Surrogate-model predictions

| Formula | Theory | Remark | Work of separation [J m⁻²] |
|---|---|---|---|
| ZrPtGe(001)/TbZn(110) interface | surrogate r2SCAN+rVV10 | - | 3.12 |
| Pa-3 PtP2(110) on Pbam Bi2Al4O9(010) | surrogate r2SCAN+rVV10 | - | 0.76 |
| SmRh(110)/Nb3Si2(100) interface | surrogate r2SCAN+rVV10 | - | 3.24 |
| cubic La(100)/NiSi(011) interface | surrogate r2SCAN+rVV10 | - | 3.11 |
| tetragonal YSi2(001)/La4Ti3O12(10-14) interface | surrogate r2SCAN+rVV10 | this method failed a lab check: work of separation | 0.95 |
| 4H SiC(0001)A on P63mc GaN(0001)B | surrogate r2SCAN+rVV10 | - | 6.49 |
| Cr(110) in contact with matlockite-structured LaOCl(001) | surrogate r2SCAN+rVV10 | this method failed a lab check: a work of adhesion's change between two substrates | 0.74 |
| Co2MnGe(100)/Ru(10-10) interface | surrogate r2SCAN+rVV10 | - | 5.24 |
| Sn(110)/PdGe(101) interface | surrogate r2SCAN+rVV10 | - | 1.77 |
| P42/mnm TaO2(110) on Im-3m Ta(110) | surrogate r2SCAN+rVV10 | - | 2.87 |
| Pmn21 WTe2(001) on C2/m TaSb2(10-1) | surrogate r2SCAN+rVV10 | - | 0.33 |
| BiOF(001)/CaHCl(001) interface | surrogate r2SCAN+rVV10 | - | 0.55 |